Machine-learning estimates, not calculations

ML-r2SCAN+rVV10 predicts that I4/mmm TiAl3(001) on Cmc21 Cs2Se3(010) (remark: this method failed a lab check: work of separation) has an interfacial work of separation of 1.55 J/m². ML-r2SCAN+rVV10 gives ZnIn2Te4 (100)/Co3O4 (100) an interfacial work of separation of 1.31 J/m². ML-r2SCAN+rVV10 predicts that cubic CsPbBr3 (100)/SnO (001) has an interfacial work of separation of 0.31 J/m². ML-r2SCAN+rVV10 gives monoclinic MoO2 (010)/CaPtF6 (01-12) (remark: this method failed a lab check: work of separation) an interfacial work of separation of 0.87 J/m². ML-r2SCAN+rVV10 predicts that TaIrTe4 (001)/ZrTe (10-10) has an interfacial work of separation of 0.3 J/m². ML-r2SCAN+rVV10 predicts that V2GaC (10-10)/TiN (100) has an interfacial work of separation of 1.06 J/m². ML-r2SCAN+rVV10 predicts that CuAu (110)/AgCuS (100) (remark: this method failed a lab check: work of separation) has an interfacial work of separation of 1.43 J/m². ML-r2SCAN+rVV10 predicts that WC (10-10)/Co2MnAl (110) has an interfacial work of separation of 4.58 J/m².